formula; space group; theory; remark; result
Rb24Pr8Sb15O45(BO3); P3m1; ML-r2SCAN; -; formation energy per atom -2.13 eV per atom
triclinic Hg8Zn3MnSe12; P1, No. 1; ML-HSE06+D3; -; formation energy per atom -0.43 eV per atom
non-crystalline Ga47Ge43Sb10; -; ML-r²SCAN with HSE06's shift; "a learned potential made the glass; this method failed a lab check"; estimated Tauc optical gap 0.54 eV
In0.5Al0.0625Ga0.4375As/HgxCd1−xS (x = 0.375) interface, pseudomorphic on GaAs(001); -; ML-HSE06 with spin–orbit coupling; this method failed a lab check; E_c(second layer) - E_c(first layer) -0.61 eV